Estimated by a model fitted to DFT

| Crystal | Theory | Remark | Result |
|---|---|---|---|
| P42/mnm MoO2(100) on C2/m Nb6C5(021) | ML-estimated r2SCAN+rVV10 | - | work of separation (WoS) 2.3 J/m2 |
| Pnma Ca2Sn(100) on R-3c AlF3(01-12) | ML-estimated r2SCAN+rVV10 | - | work of separation (WoS) 0.7 J/m2 |
| cubic SrHg(110)/cubic ScPt(110) interface | ML-estimated r2SCAN+rVV10 | - | work of separation (WoS) 1.6 J/m2 |
| cubic AlP(111)B/trigonal CaI2(0001) interface | ML-estimated r2SCAN+rVV10 | - | work of separation (WoS) 0.2 J/m2 |
| tetragonal TiAl(001)/tetragonal ZnGa2Se4(100) interface | ML-estimated r2SCAN+rVV10 | this method failed a lab check: work of separation | work of separation (WoS) 2.5 J/m2 |
| ZrO2-terminated cubic perovskite-structured BaZrO3(001) with an Y(0001) overlayer | ML-estimated r2SCAN+rVV10 | this method failed a lab check: a work of adhesion's change between two substrates | interfacial cleavage energy 1.7 J/m2 |
| tetragonal Ni2B(101)/tetragonal TlSe(211) interface | ML-estimated r2SCAN+rVV10 | this method failed a lab check: work of separation | work of separation (WoS) 2.1 J/m2 |
| P4/mmm MnIr(112) on P63mc PbI2(0001) [4H polytype] | ML-estimated r2SCAN+rVV10 | this method failed a lab check: work of separation | work of separation (WoS) 0.8 J/m2 |
| tetragonal NbP(103)/rhombohedral LiCoO2(10-14) interface | ML-estimated r2SCAN+rVV10 | this method failed a lab check: work of separation | work of separation (WoS) 1.4 J/m2 |
| hexagonal Ru7B3(0001)/WC-type ZrTe(11-20) interface | ML-estimated r2SCAN+rVV10 | - | work of separation (WoS) 3.5 J/m2 |
| hexagonal WC(10-11)/orthorhombic Mg2SiO4(100) interface | ML-estimated r2SCAN+rVV10 | this method failed a lab check: work of separation | work of separation (WoS) 1.3 J/m2 |
| P42/mnm IrO2(110) on Fm-3m PtIn2(110) | ML-estimated r2SCAN+rVV10 | - | work of separation (WoS) 2.5 J/m2 |
| fcc Al(111)/trigonal ZrSe2(0001) interface | ML-estimated r2SCAN+rVV10 | this method failed a lab check: work of separation | work of separation (WoS) 0.5 J/m2 |
| tetragonal ZnGa2Te4(001)/tetragonal Cu2CdSiTe4(001) interface | ML-estimated r2SCAN+rVV10 | - | work of separation (WoS) 0.7 J/m2 |
| fcc Pd(110)/rhombohedral Sb(01-15) interface | ML-estimated r2SCAN+rVV10 | - | work of separation (WoS) 3.2 J/m2 |
| I4/mmm SrGa4(112) on F-43m TiPtGe(100) | ML-estimated r2SCAN+rVV10 | this method failed a lab check: work of separation | work of separation (WoS) 2.3 J/m2 |
| cubic Fe4N(100)/hexagonal YB2(11-20) interface | ML-estimated r2SCAN+rVV10 | - | work of separation (WoS) 3.9 J/m2 |
| α-Pa(101)/cubic ThN(100) interface | ML-estimated r2SCAN+rVV10 | - | work of separation (WoS) 3.1 J/m2 |
| orthorhombic BaTiO3(100)/tetragonal BaZrN2(001) interface | ML-estimated r2SCAN+rVV10 | - | work of separation (WoS) 3 J/m2 |
| I4/mcm W5Si3(101) on Fd-3m YRh2(111) | ML-estimated r2SCAN+rVV10 | - | work of separation (WoS) 4 J/m2 |
| cubic ScB12(110)/rhombohedral Sr3P2O8(01-12) interface | ML-estimated r2SCAN+rVV10 | this method failed a lab check: work of separation | work of separation (WoS) 1.9 J/m2 |
| fcc Cu(100)/C15 YPt2(100) interface | ML-estimated r2SCAN+rVV10 | - | work of separation (WoS) 2.9 J/m2 |
| P213 CoSi(110) on Fd-3m LaNi2(111) | ML-estimated r2SCAN+rVV10 | - | work of separation (WoS) 3.1 J/m2 |
| cubic Cu3Au(100)/cubic TiIr3(100) interface | ML-estimated r2SCAN+rVV10 | - | work of separation (WoS) 5.2 J/m2 |
| cubic YPt3(110)/rhombohedral AlF3(11-20) interface | ML-estimated r2SCAN+rVV10 | this method failed a lab check: work of separation | work of separation (WoS) 1.1 J/m2 |
| tetragonal NbAs(103)/cubic BaSe(100) interface | ML-estimated r2SCAN+rVV10 | this method failed a lab check: work of separation | work of separation (WoS) 0.6 J/m2 |
| cubic ZrN(100)/orthorhombic ZnSiN2(100) interface | ML-estimated r2SCAN+rVV10 | this method failed a lab check: work of separation | work of separation (WoS) 2.1 J/m2 |
| Pm-3m VRh3(110) on Fm-3m TaN(100) | ML-estimated r2SCAN+rVV10 | - | work of separation (WoS) 3.5 J/m2 |
| trigonal CaI2(0001)/chalcopyrite AgAlTe2(101) interface | ML-estimated r2SCAN+rVV10 | - | work of separation (WoS) 0.2 J/m2 |
| Pm-3m Ni3Ge(110) on P42/nmc ZrO2(001) | ML-estimated r2SCAN+rVV10 | this method failed a lab check: work of separation | work of separation (WoS) 1.8 J/m2 |
| orthorhombic Cr3C2(101)/cubic Co2MnGa(110) interface | ML-estimated r2SCAN+rVV10 | - | work of separation (WoS) 4.4 J/m2 |
| cubic ZrIr3(100)/β-In2S3(001) interface | ML-estimated r2SCAN+rVV10 | this method failed a lab check: work of separation | work of separation (WoS) 2.4 J/m2 |